Surrogate-model predictions

monoclinic HfO<sub>2</sub> in P2<sub>1</sub>/c, As<sub>Hf</sub>–Hf<sub>i</sub> center by ML-predicted DFT-HSE06 → binding energy for (As<sub>Hf</sub>–Hf<sub>i</sub>)<sup>3+</sup> from As<sub>Hf</sub><sup>-</sup> + Hf<sub>i</sub><sup>4+</sup> (positive means attraction) 2.75 eV
hexagonal SiC in P6<sub>3</sub>mc, V<sub>C</sub>-mediated Mg<sub>C</sub> diffusion, 4H, charge state -3 by surrogate DFT-HSE06 → migration barrier 4.04 eV